Machine-learning estimates, not calculations

| compound | system | method | binding energy (positive if they attract) (between neutral defects) [eV] |
|---|---|---|---|
| m-HfO2 | Mg_Hf substitutional defect and an interstitial O atom on neighbouring sites | ML-HSE06 | 1.41 |